Surrogate-model predictions

R-3m ScAlCO(01-12)/P42/mnm RuIn3(001) / estimated r2SCAN+rVV10 / work of separation 0.96 J m-2
R-3m MgAl2Se4(0001)/Pnnm RuSb2(010) / estimated r2SCAN+rVV10 / work of separation 0.28 J m-2
Pm-3m PrB6(111)/P-6m2 NbN(10-10) / estimated r2SCAN+rVV10 / work of separation 1.62 J m-2
R-3m MoB2(10-11)/I41/amd YPO4(110) / estimated r2SCAN+rVV10 (remark: this method failed a lab check: work of separation) / work of separation 1.11 J m-2
Fm-3m Ac(100) on Fm-3m Al(111) / estimated r2SCAN+rVV10 / work of separation 1.85 J m-2
Pm-3m YAg(110)/P21/m TaSe3(10-2) / estimated r2SCAN+rVV10 / work of separation 1.97 J m-2
Pm-3m Sr3SnO(100)/Pm-3m VIr3(100) / estimated r2SCAN+rVV10 / work of separation 2.8 J m-2
Be(0001)/TiN(001) interface / estimated r2SCAN+rVV10 (remark: this method has passed no lab check, and failed one on pairs that react) / work of separation 1.69 J m-2
P6/mmm LaGa2(0001)/Fd-3m LaNi2(111) / estimated r2SCAN+rVV10 / work of separation 2.29 J m-2
Fe(110) on Al-ended Nb2AlC(0001) (211 MAX structure) / estimated r2SCAN+rVV10 (remark: this method has passed no lab check, and failed one on pairs that react) / work of separation 3.81 J m-2
Pm-3m TbMg(100)/Pm-3m LaZn(111) / estimated r2SCAN+rVV10 / work of separation 2.06 J m-2
Fm-3m LaS(100)/F-43m ZnS(110) / estimated r2SCAN+rVV10 (remark: this method failed a lab check: work of separation) / work of separation 0.76 J m-2
Fm-3m HfN(100) on P21/c NdS2(010) / estimated r2SCAN+rVV10 (remark: this method failed a lab check: work of separation) / work of separation 1.41 J m-2
Ir(111)/PbWO4(101) interface / estimated r2SCAN+rVV10 (remark: this method failed a lab check: a work of adhesion's change between two substrates) / work of separation 0.79 J m-2
Fm-3m ScB12(100)/P63mc InN(10-10) / estimated r2SCAN+rVV10 (remark: this method failed a lab check: work of separation) / work of separation 2.48 J m-2
P4/mmm FePt(001) on R-3 La4Ti3O12(01-12) / estimated r2SCAN+rVV10 (remark: this method failed a lab check: work of separation) / work of separation 1.38 J m-2
Fd-3m LaRu2(110) on P4/nmm BiOF(001) / estimated r2SCAN+rVV10 (remark: this method failed a lab check: work of separation) / work of separation 1.4 J m-2
P63/mmc AgAlO2(10-10)/F-43m ZnSe(110) / estimated r2SCAN+rVV10 / work of separation 0.57 J m-2
Cc Cu2GeSe3(010) on I-42d CuAlSe2(101) / estimated r2SCAN+rVV10 / work of separation 0.52 J m-2
P4/mmm BaNb7O9(001)/Pm-3m RbAu(100) / estimated r2SCAN+rVV10 (remark: this method failed a lab check: work of separation) / work of separation 0.8 J m-2
P4/mbm YB4(100) on P63/mmc WB2(0001) / estimated r2SCAN+rVV10 / work of separation 3.25 J m-2
R-3m LiPb(10-11)/I4/mmm Bi2O2Se(101) / estimated r2SCAN+rVV10 (remark: this method failed a lab check: work of separation) / work of separation 1.27 J m-2
Im-3m Fe(110)/R-3m KNdTe2(10-14) / estimated r2SCAN+rVV10 (remark: this method failed a lab check: work of separation) / work of separation 1.31 J m-2
Pnma FeB(210)/Cmcm TiSi2(010) / estimated r2SCAN+rVV10 / work of separation 3.61 J m-2
P-1 CaGe2O5(10-1)/I4/mmm Ba2ZrO4(110) / estimated r2SCAN+rVV10 / work of separation 1.72 J m-2
CuAu(101)/Al-terminated Nb2AlC(0001) interface / estimated r2SCAN+rVV10 (remark: this method has passed no lab check, and failed one on pairs that react) / work of separation 3.22 J m-2
I4/m Ti5Te4(110) on P63/mmc PdTe(0001) / estimated r2SCAN+rVV10 / work of separation 1.45 J m-2
P4/mmm FeNi(001)/R-3 CaMgC2O6(10-14) / estimated r2SCAN+rVV10 (remark: this method failed a lab check: work of separation) / work of separation 0.7 J m-2
P4/mmm CoPt(001)/Fm-3m Al(110) / estimated r2SCAN+rVV10 / work of separation 4.98 J m-2
I-43d Cu15Si4(110)/Pm-3m SrTl(110) / estimated r2SCAN+rVV10 / work of separation 2 J m-2
Ibam Ba2ZnAs2(010) on C2/m HgCdO2(11-1) / estimated r2SCAN+rVV10 / work of separation 0.98 J m-2
P-3m1 TiSe2(0001) on P63/mmc Zr(0001) / estimated r2SCAN+rVV10 / work of separation 2.51 J m-2